Crystal, Symmetry, Functional, Predicted bandgap energy [eV]
Li2CuInO4, I-4m2, ML-r2SCAN+U, 0.61